ML-GW (G0W0@r2SCAN) predicts that La₄Y₄B₇O₇ (#1) has an estimated energy gap of 0.46 eV.